This document contains no calculations or measurements, only machine-learned estimates of what each named method would give. Some random noise has been added.

At the ML-estimated r2SCAN level, the interface segregation energy for S on the Si sublattice where Rh2Ge meets SiGe(001) (remark: an idealized interface) is about -1.82 eV.
At the ML-estimated r2SCAN level, the dopant segregation energy (best interface site relative to the semiconductor interior, negative if the interface is preferred) for the Na interstitial at the Si(001) face beneath a layer of amorphous Si0.7Ge0.3O2 (remark: an idealized interface; a learned potential made the glass) is -4.25 eV.
With ML-estimated r2SCAN, the dopant segregation energy (positive if the dopant prefers the semiconductor interior to every interface site) for an interstitial Ru atom at the interface of Ge(001) with an overlayer of Pt (remark: an idealized interface) is about -1.7 eV.
Q: What is the ML-estimated r2SCAN segregation energy (negative when the best interface site is more stable than a site inside the semiconductor) for N at a site normally held by Si located at the SiGe(001)/Ag boundary (remark: an idealized interface)? A: about -1.3 eV.
We report the ML-estimated r2SCAN best-site segregation energy (interface minus semiconductor interior) for an interstitial H atom in the interfacial region of TiGe2 (C54)/Ge(111) (remark: an idealized interface) as -0.75 eV.
The ML-estimated r2SCAN number for the segregation energy (best interface site versus semiconductor bulk, negative values favour pile-up) of Ga occupying one Si site where ScSb meets Si(001) (remark: an idealized interface) is about -1.09 eV.
With the ML-estimated r2SCAN functional, the segregation energy per atom (most stable interface position minus a position inside the semiconductor) for an interface between Hf5Ge3 (Mn5Si3 type) and Si(110) containing Zn at an interstitial site (remark: an idealized interface) works out to -2.4 eV.
Estimated interfacial segregation energy (energy at the preferred interface site, taking the semiconductor interior as zero) for the CoSi/SiGe(110) interface with B at an interstitial site (remark: an idealized interface) (ML-estimated r2SCAN): -3.9 eV.
The ML-estimated r2SCAN result for the interface segregation energy (lowest-energy interface site minus semiconductor bulk site) of an interface between MoN and Si(001) containing a single Nb interstitial (remark: an idealized interface) is -2.10 eV.
Our ML-estimated r2SCAN estimate of the segregation energy for an interstitial Co atom placed at the ZrPt3-on-Si(111) interface (remark: an idealized interface) is -2.5 eV.
